Estimated by a model fitted to DFT

Formula & Method & Remark & Work of separation [J/m^2] \\
\hline
Pm-3m PrCd(100) on I41/a SrMoO4(001) & estimated r2SCAN+rVV10 & this method failed a lab check: work of separation & 2.28 \\
film of cubic ZrMo$_{2}$(110) on cubic ZnSe$_{2}$(110) & estimated r2SCAN+rVV10 & this method failed a lab check: work of separation & 3.65 \\
R-3m RbSmSe2(0001) on R-3m MgAl2Se4(0001) & estimated r2SCAN+rVV10 & - & 0.19 \\
Fe(110) deposited on Ti-terminated Ti$_{2}$AlN(0001) & estimated r2SCAN+rVV10 & this method has passed no lab check, and failed one on pairs that react & 5.2 \\
film of D03 Fe$_{3}$Si(110) on cubic NiAl(110) & estimated r2SCAN+rVV10 & - & 4.03 \\
film of orthorhombic LaLuO$_{3}$(100) on cubic BaSnO$_{3}$(110) & estimated r2SCAN+rVV10 & - & 2.98 \\
film of orthorhombic Zr$_{3}$AlN(021) on cubic CsPbBr$_{3}$(100) & estimated r2SCAN+rVV10 & this method failed a lab check: work of separation & 1.8 \\
film of orthorhombic CaTiO$_{3}$(100) on cubic LaAlO$_{3}$(110) & estimated r2SCAN+rVV10 & - & 3.33 \\
P63/mmc Tb(0001) on Cmcm MgTi2O5(001) & estimated r2SCAN+rVV10 & this method failed a lab check: work of separation & 2.36 \\
film of cubic Nb$_{3}$Pt(111) on A15 Nb$_{3}$Au(111) & estimated r2SCAN+rVV10 & - & 5.08 \\
Ga(010) deposited on Nb$_{2}$C(01$\bar{1}$1) & estimated r2SCAN+rVV10 & this method has passed no lab check, and failed one on pairs that react & 2.77 \\
film of cubic SrSe(100) on tetragonal CaHI(001) & estimated r2SCAN+rVV10 & - & 0.22 \\
R-3m PtTe(0001) on P63/m Nb3Se4(11-20) & estimated r2SCAN+rVV10 & - & 0.4 \\
film of hexagonal Sc$_{5}$Ge$_{3}$(0001) on rhombohedral Ti$_{5}$Al$_{2}$C$_{3}$(0001) & estimated r2SCAN+rVV10 & - & 3.36 \\
film of α-Ti$_{3}$AlC$_{2}$(0001) on monoclinic MoO$_{2}$(10$\bar{1}$) & estimated r2SCAN+rVV10 & - & 4.42 \\
film of cubic ZnAl$_{2}$O$_{4}$(111) on hexagonal perovskite Ba$_{5}$Ta$_{4}$O$_{15}$(0001) & estimated r2SCAN+rVV10 & - & 2.29 \\
film of cubic LaRh$_{2}$(111) on orthorhombic RuAs$_{2}$(010) & estimated r2SCAN+rVV10 & this method failed a lab check: work of separation & 2.5 \\
film of trigonal CaMg$_{2}$Bi$_{2}$(0001) on orthorhombic perovskite GdGaO$_{3}$(110) & estimated r2SCAN+rVV10 & - & 1.28 \\
P6/mmm FeSn(10-10) on P42/mnm MgF2(101) & estimated r2SCAN+rVV10 & this method failed a lab check: work of separation & 0.42 \\
film of orthorhombic Hf$_{3}$AlN(021) on α-Ta(110) & estimated r2SCAN+rVV10 & - & 4.42 \\
film of hexagonal ZrB$_{2}$(10$\bar{1}$1) on NaCl-type ThP(100) & estimated r2SCAN+rVV10 & - & 2.1 \\
Pm-3m LaCd(110) on I4/m Zr5Te4(100) & estimated r2SCAN+rVV10 & - & 1.17 \\
film of cubic LaZn(100) on monoclinic MnPS$_{3}$(001) & estimated r2SCAN+rVV10 & this method failed a lab check: work of separation & 2.06 \\
film of α-W(110) on fluorite-type PtIn$_{2}$(110) & estimated r2SCAN+rVV10 & - & 3.7 \\